Crystal  Space group  Method  Theoretical density [g cm⁻³]
Ta₄C₃  R3̄m, No. 166  ML-r²SCAN  14.7